# Estimates from a network trained on simulations for known or invented materials

1. cubic Mn (manganese metal) [Im-3m], Pt at infinite dilution: ML-r2SCAN heat of solution from its element -1.23 eV
2. bcc chromium metal, V at infinite dilution: ML-r2SCAN heat of solution from its element 0.17 eV